According to ML-HSE06, amorphous Si19.8Ta11.6O68.6 (remark: a learned potential made the glass) has an estimated bandgap with tail states of 5.23 eV. At the ML-r²SCAN level, Nb2Ru2SbAs (Pm, No. 6) (300 K) shows an isotopically pure κph of 19.6 W/mK. According to ML-r2SCAN+rVV10, N30H22 (P-1, No. 2) has an average electron effective mass of 9.6 m₀. According to ML-r²SCAN, La2Rh2InSn3 (Cm, No. 8) has a shear modulus of 37.3 GPa. According to ML-r²SCAN, the Ge–In antisite pair in Co2InGe (Fm-3m, No. 225) (charge: 0) has a ΔE for site exchange of a nearby atom pair of 0.11 eV. According to ML-r2SCAN+U+rVV10, CaCo2I6 (P-31m, No. 162) has a valence-band hole effective mass of 1.66 m₀. According to ML-r2SCAN with HSE06 band edges, Cu vacancy in La3CuTeSe7 (P63) (in the growth that favours it most) (remark: further charges may be stable) has a defect formation enthalpy with the Fermi energy at midgap of 0.15 eV. At the ML-r2SCAN+D3 level, amorphous Si19Sb15Se29Te37 (remark: a learned potential made the glass) shows a ΔE_form of -0.14 eV/atom. At the ML-r²SCAN level, the (101) surface of Cr6Mo5Fe (Immm) shows a WF of 4.02 eV. At the ML-r²SCAN level, the Y3Cu4ScW8O32 (-211) surface (P-1, No. 2) shows an ionization potential of 5.50 eV. At the ML-r2SCAN, without spin-orbit coupling, over all directions level, Ag3Li2SbO5 (C2/m, No. 12) shows an average electron effective mass of 0.51 m₀. According to ML-r2SCAN+rVV10 with HSE06 band edges, F-43m BP(110) on Fd-3m Ge(110), fit 2 has a ΔEv (BP relative to Ge) of -0.71 eV. At the ML-r²SCAN level, Pd8InTe2 (P4mm, No. 99) shows a shear modulus of 33.8 GPa. At the ML-r²SCAN level, the Rh–Tb antisite pair in Tb2NiRh2 (Cmce, No. 64) (charge: 0) shows a ΔE for site exchange of a nearby atom pair of 3.33 eV. According to ML-r2SCAN+rVV10 with HSE06 band edges, 1L HfSe2 contacted by Re(10-10) (remark: this method failed a lab check) has a Schottky barrier Φn of 0.34 eV. At the ML-r2SCAN+rVV10 level, the (100) surface of HgTeS3 (P21) shows an ionization potential of 5.98 eV. At the ML-r²SCAN level, RhPtSi (F-43m, No. 216) shows a bulk modulus K of 236 GPa. At the ML-r²SCAN level, the (001) surface of Mg8Ga15AlSi8As32 (I-4) shows a surface energy per unit area of 0.90 J/m2. According to ML-r2SCAN+rVV10, Pt3Sn(111) on an Al-terminated aluminium diboride-structured AlB2(0001) substrate (remark: this method failed a lab check) has an interfacial cleavage energy of 3.31 J/m2. At the ML-r²SCAN level, La2CdB10O19 (C2, No. 5) shows a total (electronic + ionic) dielectric constant of 8.6. According to ML-HSE06 on a learned potential's paths, Sm vacancy diffusion in SmInS3 (P63cm, No. 185) (ion charge: 3, path: the easiest) has a migration barrier Em of 1.70 eV. According to ML-r2SCAN+rVV10, amorphous Cr53B31Y16 at 3.011 g/cm³ (remark: a learned potential made the glass) has an elastic modulus of 213 GPa. At the ML-r²SCAN level, HfRu/AlGaN2(000-1) shows a γ_int of 1.53 J/m2. At the ML-r²SCAN level, Ca3Zn2Si2 (P-3m1) shows an estimated energy gap of 0.00 eV. At the ML-r2SCAN+rVV10 level, Fd-3m Fe3O4(100) on P4/nmm PbClF(001) (remark: this method failed a lab check) shows a work of separation (WoS) of 0.65 J/m2. According to ML-r²SCAN, the BaMg4Sn2 (100) surface (P42/mnm, No. 136) has a WF of 2.79 eV. At the ML-r²SCAN level, BaSn3O4 (P-62c) shows an isotope-pure κph at room temperature, averaged over directions (BTE, r2SCAN) of 3.6 W/mK. At the ML-r2SCAN with HSE06 band edges level, Ti2N/AlN(000-1) (remark: this method failed a lab check) shows a Schottky barrier Φn of 2.04 eV. According to ML-HSE06, Ra3Ca13Ti12Ge2O44 (P-1, No. 2) has an estimated energy gap of 3.81 eV. At the ML-r2SCAN+rVV10 level, BeSi2Sb2 (I-4) shows a bulk modulus K of 67 GPa. According to an ML model of a dielectric-dependent hybrid + SOC, the β-Sc1.5In0.25Lu0.25O3/β-Al0.5In0.5GaO3 heterojunction on a (010) β-Al0.25In0.5Ga1.25O3 substrate (remark: this method failed a lab check) has a ΔEc (β-Al0.5In0.5GaO3 relative to β-Sc1.5In0.25Lu0.25O3) of -1.51 eV. According to ML-r²SCAN, AgGa(IO3)4 (P-1, No. 2) (300 K) has an isotopically pure κph of 1.37 W/mK.